Surrogate-model predictions

Formula & Space group & System & Method & Binding energy (energy released on pairing) for Ta$_{\mathrm{Hf}}^{×}$ + Fe$_{\mathrm{i}}^{×}$ -> (Ta$_{\mathrm{Hf}}$–Fe$_{\mathrm{i}}$)$^{×}$ [eV] \\
\hline
monoclinic HfO2 & P21/c & Ta on Hf's site next to interstitial Fe & estimated DFT-HSE06 & 0.34 \\